Surrogate-model predictions

ML-HSE06 gives the Cr interstitial adjacent to the O self-interstitial (Cr_i–O_i) in monoclinic HfO2 in P21/c an E_bind (positive = bound) for Cr_i[+3] + O_i[0] -> (Cr_i-O_i)[+3] of 0.35 eV. ML-HSE06 predicts that Ti on Si's site next to Zn on Si's site in 4H-SiC in P63mc has an E_bind (positive = bound) for Ti_Si[0] + Zn_Si[0] -> (Ti_Si-Zn_Si)[0] of 0.13 eV.